Surrogate-model predictions

P63/mmc Ho(0001) on P42/mnm IrO2(101); ML-predicted r²SCAN+rVV10; work per unit area to separate the interface into two free surfaces 5.92 J/m2
P-3m1 TiSe2(0001) on P212121 BaSiO3(001); ML-predicted r²SCAN+rVV10 (remark: this method failed a lab check: work of separation); work per unit area to separate the interface into two free surfaces 0.32 J/m2
Ga(010) on SrO(110) (rock salt structure); ML-predicted r²SCAN+rVV10 (remark: this method failed a lab check: a work of adhesion's change between two substrates); reversible work per unit area to separate the interface into two free surfaces 1.48 J/m2
Ni(110) (Fm-3m) on top of Ni3Sn4(20-1) (C2/m); ML-predicted r²SCAN+rVV10; work per unit area to separate the interface into two free surfaces 3.21 J/m2
Nb2C(01−12)–Cd(0001) interface; ML-predicted r²SCAN+rVV10 (remark: this method has passed no lab check, and failed one on pairs that react); reversible work per unit area to separate the interface into two free surfaces 2.44 J/m2
Fe(100) (Im-3m) on top of YbSi2(11-20) (P6/mmm); ML-predicted r²SCAN+rVV10; work per unit area to separate the interface into two free surfaces 3.71 J/m2
Bi2Te3(0001) (R-3m) on top of Li2Te(111) (Fm-3m); ML-predicted r²SCAN+rVV10; work per unit area to separate the interface into two free surfaces 0.36 J/m2
ThSe(100) (Fm-3m) on top of ScN(100) (Fm-3m); ML-predicted r²SCAN+rVV10 (remark: this method failed a lab check: work of separation); work per unit area to separate the interface into two free surfaces 0.71 J/m2
rutile-type TiO2(110)–Y(0001) interface; ML-predicted r²SCAN+rVV10 (remark: this method failed a lab check: a work of adhesion's change between two substrates); reversible work per unit area to separate the interface into two free surfaces 3.65 J/m2
ThSe(100) (Fm-3m) on top of MoGe2(001) (Pnma); ML-predicted r²SCAN+rVV10; work per unit area to separate the interface into two free surfaces 2.18 J/m2
ScPd3(110) (Pm-3m) on top of LaCrO3(001) (Pnma); ML-predicted r²SCAN+rVV10 (remark: this method failed a lab check: work of separation); work per unit area to separate the interface into two free surfaces 2.25 J/m2
Ir2Si(001) (Pnma) on top of InGaN2(100) (Pmc2_1) [wurtzite (11-20)]; ML-predicted r²SCAN+rVV10 (remark: this method failed a lab check: work of separation); work per unit area to separate the interface into two free surfaces 2.49 J/m2